Calculated results with some random noise added

wurtzite AlN, C_N-V_Al pair
functional: approximate HSE06
remark: C_N–v_Al(-4) may not be converged; C_N–v_Al can rearrange into a lower defect
ε(-3/-4) measured down from the conduction band edge: 0.82 eV

Si-I, Au_Si-Ge_Si complex
functional: approximate HSE06
remark: at or just beyond a band edge in HSE06
-1/-2 level below the conduction band minimum: 0.32 eV